A fitted model's guesses for known or invented materials.

amorphous zirconia–BaLa interface by ML-r2SCAN meta-GGA (remark: a learned potential made the glass; this method failed a lab check) => effective work function 3.55 eV
Li24GeMn3Cl32 (space group P-4) by ML-r2SCAN+U => formation energy -1.92 eV/atom
NaTcO4 (space group I41/a, #88), Ca dopant on a Na site by ML-HSE06 hybrid DFT (remark: further charges may be stable) => transition level above valence band (0/-1) 4.45 eV
NbCrTe3O13 (space group Pbcn, #60), (210) surface plane, from the bulk band edges by ML-HSE06 hybrid DFT => ionization energy 8.54 eV
FeAs (space group Pnma), (010) surface by an ML model of the study of adsorption in HSE06 (starting from r2SCAN's structures) => adsorption energy of O by HSE06 0.52 eV
In0.4375Ga0.5625As/InAs0.25P0.75 heterostructure (substrate: GaSb(110)) by ML-HSE06 with spin–orbit coupling (remark: this method failed a lab check) => hole barrier from the first layer into the second 0.34 eV
In0.5Ga0.5As/In0.0625Al0.625Ga0.3125As0.4375Sb0.5625 on GaP(001) by ML-HSE06 with spin–orbit coupling (remark: this method failed a lab check) => electron barrier from the first layer into the second 0.14 eV
non-crystalline Ge0.1As0.55Se0.35 by ML-r2SCAN+D3 (remark: a learned potential made the glass) => formation energy 0.01 eV/atom